Estimates, from a fitted model

# ML-estimated total thermal conductivity [W/(cm K)]; ML-estimated Debye temperature θ_D [K]; ML-estimated modulus of compression [GPa]; ML-estimated volume per atom [Å³]; ML-estimated formation enthalpy [eV/at.]
I₂O₇: 0.056 270 28.2 14.4 -0.14
Sb₃Pt: 0.054 240 111 25 -0.41
Gd₂.₉₇Mn₀.₀₃Fe₅O₁₂: 0.0457 500 156 12.1 -2.55
KAgI₂: 0.00409 120 16.3 37 -0.99
Sn(SO₄)₂: 0.0336 360 35.9 12.8 -1.52
Cs₁₂Sm₂Zr₂Pb₃O₁₆: 0.0056 190 36.7 24 -2.19
NaInSe0.38S1.62: 0.0131 280 45.2 22 -1.06
KAlMo2O8: 0.0285 340 32.7 15.7 -2.36
Ru₄SnAs₃: 0.057 330 170 15.6 -0.30
Sr₁.₉₉La₀.₀₁Nb₂O₇: 0.0135 430 110 13.7 -3.19
Zn0.9Cd0.1S (P63mc): 0.063 330 75 20 -1.02
Sr₀.₆Ca₀.₄F₂: 0.0395 410 72 15.1 -4.23
RbAg2Br3: 0.00239 120 14.5 31 -1.00
LiY0.99Au0.01F4: 0.057 420 80 11.9 -4.04
GeHI₃: 0.0068 110 9.9 34 -0.20
Yb₉Zn₄Bi₈.₄₆Sb₀.₅₄: 0.0085 160 46.3 29 -0.76
LiY₀.₈₄Lu₀.₁₆F₄: 0.0464 410 82 11.9 -4.06
LaVS: 0.0416 300 87 21 -1.41
Sr₄GdBi₃O₁₀: 0.0111 290 66 17.3 -2.45
CuLiS: 0.0214 400 66 14.5 -0.90
GdHSe: 0.0333 310 83 17.4 -1.57
Cu₀.₆₈Ag₀.₂₈₂Li₀.₀₁₈InTe₂: 0.0158 180 40.1 31 -0.32
Fe₂TiS₅: 0.0329 350 67 17.6 -0.91
LiBiCd: 0.0251 190 39.4 26 -0.31